Estimated by a model fitted to DFT

Ag(001) on a fluorite-structured SrF2(110) substrate by ML-r2SCAN+rVV10 (remark: this method failed a lab check: a work of adhesion's change between two substrates) → work of separation 0.46 J m-2
Pnma Ni3B(011) on Pm-3m TbZn(100) by ML-r2SCAN+rVV10 → work of separation 4.13 J m-2
film of orthorhombic IrGe(011) on tetragonal TlInTe2(100) by ML-r2SCAN+rVV10 (remark: this method failed a lab check: work of separation) → work of separation 0.79 J m-2
film of orthorhombic Ba3P4(010) on cubic Ge(110) by ML-r2SCAN+rVV10 → work of separation 1.18 J m-2
Ce(111) on a Co2Si-structured Ni2Si(101) substrate by ML-r2SCAN+rVV10 (remark: this method has passed no lab check, and failed one on pairs that react) → work of separation 3.43 J m-2
film of tetragonal Pd4S(100) on cubic Pt(111) by ML-r2SCAN+rVV10 → work of separation 3.5 J m-2
film of cubic Na2Te(111) on trigonal MgAl2C2(0001) by ML-r2SCAN+rVV10 → work of separation 0.41 J m-2
R-3m PdCoO2(01-15) on P42/mnm MoO2(100) by ML-r2SCAN+rVV10 → work of separation 1.5 J m-2